These calculated values have been blurred a little, so none is exact.

In approximate HSE, the (+1/+2) defect level below the bottom of the conduction band associated with Mg on In's site next to N on O's site in bixbyite In2O3 (Ia-3) is 0.3 eV.
Estimated energy of the interstitial configuration in the interior of germanium, measured from the primary interface site for the Ge/Si(110) heterojunction with H incorporated interstitially at the interface (2D concentration of 1.59×10¹⁴ atoms per cm²) (approximate HSE): about 0.0 eV.
Question: For an O-on-N antisite complexed with a Si-site vacancy in sinoite (N2OSi2) (remark: O_N–v_Si can rearrange into a lower defect; v_Si can rearrange into a lower defect), what is the pair binding energy (> 0 is attractive) for neutral pair from neutral constituents in approximate HSE? Answer: 4.64 eV.
In this work, the dopant energy at the interface relative to that in bulk In0.25Ga0.75As for Sc in place of Ga or In at the interface of In0.25Ga0.75As on GaAs(001) (0.78×10¹⁴ per cm²) at the approximate r²SCAN level is 0.02 eV.
In approximate r2SCAN (VASP, unrelaxed, cutoff ev: 450, datasets: semicore, k points: 6), the segregation energy with respect to a bulk site associated with the Ga-doped a-Ti0.33Si0.67/Si contact (sample 4, dopant on Si site 2 in plane 2, with 4 Si neighbors) is -0.28 eV.
With exchange and correlation described by approximate r2SCAN+rVV10 with HSE06 band edges, the ΔE_c (MgI2 relative to WSe2) for a vertical magnesium iodide/tungsten diselenide heterostructure of monolayers is about 1.4 eV.
Within the approximate HSE06+SOC approximation, the ΔE_c (In0.875Ga0.125As relative to In0.9375Al0.0625P) for InAlP (In fraction 0.9375)/InGaAs (In fraction 0.875), (001) orientation, at the in-plane lattice constant of InP takes the value -0.43 eV.
This section concerns O-site F complexed with O-site N in HfO2 (#29), whose pair binding energy (> 0 is attractive) for neutral pair from neutral constituents in approximate HSE is about 3.97 eV.
